ML-r2SCAN gives dilute-limit Hf incorporation in Au an E_sol relative to the pure solute element of -1.80 eV.